ML estimates (not simulated directly)

According to ML-r2SCAN, In5Co2Ti4 (P2/m) has a shear modulus of 63 GPa. At the ML-r2SCAN level, Ta3Hf3Mg2N8 (Fmmm) shows a shear modulus of 186 GPa.